# Neural-network predictions for real and hypothetical materials

cubic CaS(100)/monoclinic ScTaO$_4$(010) by ML-r²SCAN+rVV10 (remark: this method failed a lab check) => work of separation (WoS) 0.84 J/m2
cubic BaZrO$_3$(100)/orthorhombic Ir$_2$Si(010) by ML-r²SCAN+rVV10 (remark: this method failed a lab check) => work of separation (WoS) 1.69 J/m2
D022 NbGa$_3$(001)/orthorhombic Na$_2$PtO$_2$(001), lattice match 2 by ML-r²SCAN+rVV10 (remark: this method failed a lab check) => work of separation (WoS) 0.85 J/m2
tetragonal TeO$_2$(101)/hexagonal Ru(10$\bar{1}$1), lattice match 3 by ML-r²SCAN+rVV10 (remark: this method failed a lab check) => work of separation (WoS) 2.08 J/m2
orthorhombic Ag$_2$BaSnS$_4$(001)/rhombohedral Ba$_3$As$_2$O$_8$(01$\bar{1}$2) by ML-r²SCAN+rVV10 (remark: this method failed a lab check) => work of separation (WoS) 0.65 J/m2
cubic CoO(100)/ε-GaSe(0001) by ML-r²SCAN+rVV10 (remark: this method failed a lab check) => work of separation (WoS) 0.47 J/m2
orthorhombic Ru$_2$Si(010)/monoclinic ZnSiO$_3$(110), lattice match 2 by ML-r²SCAN+rVV10 (remark: this method failed a lab check) => work of separation (WoS) 1.40 J/m2
I4/mmm Ba2ZrS4(001) on F-43m ZnTe(110) by ML-r²SCAN+rVV10 (remark: this method failed a lab check) => work of separation (WoS) 0.36 J/m2
orthorhombic LaYO$_3$(001)/cubic SrTiO$_3$(100) by ML-r²SCAN+rVV10 (remark: this method failed a lab check) => work of separation (WoS) 2.24 J/m2
cubic LaMg(111)/orthorhombic RbO(001), lattice match 4 by ML-r²SCAN+rVV10 (remark: this method failed a lab check) => work of separation (WoS) 0.42 J/m2
Fm-3m HoTe(100) on Fm-3m Cu(110), fit 4 by ML-r²SCAN+rVV10 (remark: this method failed a lab check) => work of separation (WoS) 1.74 J/m2
CaCu5-type ThIr$_5$(10$\bar{1}$0)/tetragonal HgCdTe$_2$(001) [zincblende (100)] by ML-r²SCAN+rVV10 (remark: this method failed a lab check) => work of separation (WoS) 1.95 J/m2
P-4m2 AlGaAs2(001) [zincblende (100)] on Im-3m Ir3Ge7(100) by ML-r²SCAN+rVV10 (remark: this method failed a lab check) => work of separation (WoS) 1.59 J/m2
trigonal Ni$_2$In$_3$(10$\bar{1}$0)/fcc Pb(110) by ML-r²SCAN+rVV10 (remark: this method failed a lab check) => work of separation (WoS) 1.59 J/m2
cubic Ar(111)/Tl$_2$S$_3$(110) (Cmc2$_1$) by ML-r²SCAN+rVV10 (remark: this method failed a lab check) => work of separation (WoS) 0.12 J/m2
trigonal MgI$_2$(0001)/paraelectric BaAl$_2$O$_4$(0001) by ML-r²SCAN+rVV10 (remark: this method failed a lab check) => work of separation (WoS) 0.26 J/m2
marcasite-type NiSb$_2$(101)/orthorhombic YSi(010) by ML-r²SCAN+rVV10 (remark: this method failed a lab check) => work of separation (WoS) 1.79 J/m2
orthorhombic ZrSi(010)/bcc Nb(100) by ML-r²SCAN+rVV10 (remark: this method failed a lab check) => work of separation (WoS) 3.70 J/m2
Pm-3m VRh3(100) on P-6m2 NbN(10-10) by ML-r²SCAN+rVV10 (remark: this method failed a lab check) => work of separation (WoS) 3.84 J/m2
tetragonal WSi$_2$(101)/γ-Li$_3$PO$_4$(101), lattice match 2 by ML-r²SCAN+rVV10 (remark: this method failed a lab check) => work of separation (WoS) 0.65 J/m2
wurtz-stannite Cu$_2$HgSiS$_4$(010)/trigonal SiO$_2$(10$\bar{1}$1), lattice match 2 by ML-r²SCAN+rVV10 (remark: this method failed a lab check) => work of separation (WoS) 1.20 J/m2
I4/mmm Sr2TiO4(001) on Fm-3m Rh(100) by ML-r²SCAN+rVV10 (remark: this method failed a lab check) => work of separation (WoS) 1.48 J/m2
cubic NaBr(100)/cubic InP(110) by ML-r²SCAN+rVV10 (remark: this method failed a lab check) => work of separation (WoS) 0.30 J/m2
tetragonal ZnF$_2$(110)/hexagonal CdSe(10$\bar{1}$0) by ML-r²SCAN+rVV10 (remark: this method failed a lab check) => work of separation (WoS) 0.62 J/m2
cubic antiperovskite Ca$_3$PN(110)/tetragonal K$_2$HgO$_2$(001) by ML-r²SCAN+rVV10 (remark: this method failed a lab check) => work of separation (WoS) 0.79 J/m2
MAX-phase Ti$_2$GaN(0001)/cubic NbN(100) by ML-r²SCAN+rVV10 (remark: this method failed a lab check) => work of separation (WoS) 3.85 J/m2
orthorhombic FeAl$_3$Si$_2$(110)/tetragonal CdSnAs$_2$(110) by ML-r²SCAN+rVV10 (remark: this method failed a lab check) => work of separation (WoS) 1.54 J/m2
monoclinic ScAl$_3$N$_4$(010) [wurtzite (11-20)]/trigonal CaMg$_2$Sb$_2$(0001) by ML-r²SCAN+rVV10 (remark: this method failed a lab check) => work of separation (WoS) 1.19 J/m2
cubic ZnS(110)/cubic SrS(100), lattice match 2 by ML-r²SCAN+rVV10 (remark: this method failed a lab check) => work of separation (WoS) 0.39 J/m2
P4/mmm TiAl(001) on Fm-3m RbF(100) by ML-r²SCAN+rVV10 (remark: this method failed a lab check) => work of separation (WoS) 0.62 J/m2
cementite-type Cr$_3$C(010)/post-perovskite CaPtO$_3$(110) by ML-r²SCAN+rVV10 (remark: this method failed a lab check) => work of separation (WoS) 5.81 J/m2
tetragonal Ti$_5$Se$_4$(110)/L10 MnPt(110) by ML-r²SCAN+rVV10 (remark: this method failed a lab check) => work of separation (WoS) 1.84 J/m2